Output of a DFT surrogate (not calculations).

We ran ML-r2SCAN+rVV10 on CuSbSe (space group #198) and found that its longitudinal sound speed is 3.96 km/s.